| Crystal | Symmetry | Method | Remark | Result |
|---|---|---|---|---|
| Si<sub>0.53</sub>Sr<sub>0.43</sub>Sc<sub>0.04</sub>O<sub>1.55</sub> glass | - | an ML model of a learned potential | - | ρ<sub>mass</sub> 3.4 g/cc |
| orthorhombic Cr<sub>4</sub>CuS<sub>8</sub>V(011) slab | Pmma | ML-r2SCAN+rVV10 | - | surface formation energy 1.0 J/m² |
| Te<sub>0.67</sub>Sb<sub>0.23</sub>S<sub>0.1</sub> glass | - | ML-r2SCAN+rVV10 | a learned potential made the glass | Young modulus 20 GPa |
| GaN (10-10)–ZrVSi interface | - | ML-DFT (r2SCAN) | - | interface energy per unit area 0.9 J/m² |
| triclinic C<sub>4</sub>H<sub>12</sub>O<sub>10</sub>Sr | P-1 | ML-DFT (r2SCAN) | - | ε(0) 5.0 |
| tetragonal Pd<sub>2</sub>Zn | I4/mmm | ML-DFT (PBEsol) | - | electron-phonon resistivity at 300 K 3.6 uOhm cm |
| orthorhombic BeCaCdF<sub>4</sub>O<sub>4</sub>S | Amm2 | ML-DFT (r2SCAN) | - | m<sub>h</sub>* 5 m_0 |
| GaP/CdS heterojunction on a (001) GaAs substrate | - | ML-HSE06 + SOC | this method failed a lab check | VBM of GaP relative to CdS 1.0 eV |